Neural-network predictions (not first-principles results):

With an ML model of the study of adsorption in HSE06 (starting from r2SCAN's structures), we obtain for the (0001) surface plane of C$_{2}$GaNb$_{3}$ (space group P6$_{3}$/mmc) a HSE06 ΔE$_{ads}$(S) of -3.40 eV.
Calculations on the (110) surface plane of As$_{2}$CdSn (space group I-42d) with ML-RPBE yield a RPBE adsorption energy of C of 4.10 eV.
Calculations on the (010) surface plane of Co$_{12}$Gd$_{4}$MgNi$_{3}$Pt$_{4}$ (space group Cmm2) with an ML model of the study of adsorption in HSE06 (starting from r2SCAN's structures) yield a HSE06 ΔE$_{ads}$(N) of -0.69 eV.
Calculations on the (112) surface plane of Eu$_{5}$Ge$_{3}$ (space group I4/mcm) with ML-r²SCAN yield an adsorption energy of OH calculated with the r²SCAN functional of -2.44 eV.
With an ML model of the study of adsorption in HSE06 (starting from r2SCAN's structures), we obtain for the (10-10) surface plane of CoSn (space group P6/mmm) a HSE06 ΔE$_{ads}$(O) of -0.10 eV.
Calculations on the (21-34) surface of CdSc3S6 (space group R-3) with ML-r²SCAN yield a H adsorption energy (r2SCAN) of -0.81 eV.
Calculations on the (310) surface of LuIn2 (space group Fd-3m) with ML-r²SCAN yield an adsorption energy of OH calculated with the r²SCAN functional of -2.19 eV.
Calculations on the (111) surface of MnRhF3 (space group Cmcm) with ML-r²SCAN yield a H adsorption energy (r2SCAN) of -0.72 eV.
With ML-RPBE, we obtain for the (010) surface of U2Sn2Pt17Au (space group Cmmm) a RPBE adsorption energy of S of -0.61 eV.
Calculations on the (31-1) surface plane of CGaSc$_{2}$ (space group C2/c) with ML-RPBE yield a RPBE adsorption energy of N of -1.46 eV.
With ML-RPBE, we obtain for the (211) surface plane of BCo$_{2}$ (space group I4/mcm) an adsorption energy of OH calculated with the RPBE functional of -0.31 eV.
Calculations on the (101) surface plane of Au$_{2}$BaS$_{2}$ (space group I4$_{1}$/amd) with an ML model of the study of adsorption in HSE06+D4 (starting from r2SCAN's structures) yield a N* adsorption energy ΔE$_{ads}$ (hybrid DFT, HSE06+D4) of 2.23 eV.
With ML-RPBE, we obtain for the (111) surface of HfIn3 (space group Pm-3m) a RPBE adsorption energy of N of -0.46 eV.
With ML-RPBE, we obtain for the (111) surface plane of IrLuPb (space group F-43m) an adsorption energy of CH$_{3}$ calculated with the RPBE functional of 0.52 eV.
With ML-RPBE, we obtain for the (101) surface of Zr2Mn17 (space group Cm) a RPBE adsorption energy of C of 0.77 eV.
Calculations on the (010) surface plane of NbTiZr (space group C2/m) with an ML model of the study of adsorption in HSE06+D4 (starting from r2SCAN's structures) yield a ΔE$_{ads}$(HCOO) at the HSE06-D4 level of -3.88 eV.
Calculations on the (111) surface plane of Al$_{16}$Ir$_{7}$Zr$_{6}$ (space group Fm-3m) with ML-RPBE yield a RPBE adsorption energy of N of -2.38 eV.
Calculations on the (110) surface of Ni3Bi2Se2 (space group I213) with ML-RPBE yield an adsorption energy of CO calculated with the RPBE functional of -1.61 eV.
Calculations on the (10-12) surface plane of N$_{6}$Re$_{3}$Ta (space group P6$_{3}$/mcm) with ML-RPBE yield an adsorption energy of CO calculated with the RPBE functional of -1.65 eV.
Calculations on the (10-12) surface plane of CuNi$_{2}$Sb (space group P6$_{3}$/mmc) with ML-BEEF-vdW, on RPBE's structures yield a BEEF-vdW adsorption energy of CH$_{3}$ of 0.84 eV.
With ML-r²SCAN, we obtain for the (0001) surface plane of Al$_{6}$Co$_{10}$Si (space group P-31m) an adsorption energy of CO calculated with the r²SCAN functional of -2.04 eV.
Calculations on the (0001) surface plane of Hf$_{2}$In$_{2}$N$_{3}$Ta$_{2}$ (space group P-3m1) with an ML model of the study of adsorption in HSE06+D4 (starting from r2SCAN's structures) yield an O* adsorption energy ΔE$_{ads}$ (hybrid DFT, HSE06+D4) of 0.42 eV.
Calculations on the (10-10) surface plane of PdSb (space group P6$_{3}$/mmc) with ML-RPBE yield a RPBE adsorption energy of H of 0.16 eV.
With ML-r²SCAN, we obtain for the (11-21) surface plane of AuPt$_{7}$Ti$_{8}$Y$_{7}$ (space group P-62m) a S adsorption energy (r2SCAN) of -3.82 eV.